Calculated results with some random noise added

Compound & Case & Theory & Remark & E_C − ε(-2/-4) [eV] \\
\hline
hexagonal La2O3 & Ge on La's site next to N on O's site & approximate HSE06 & the host may rearrange around Ge_La–N_O(-2); some electrons of Ge_La–N_O(-4) may be the host's own & 0.59 \\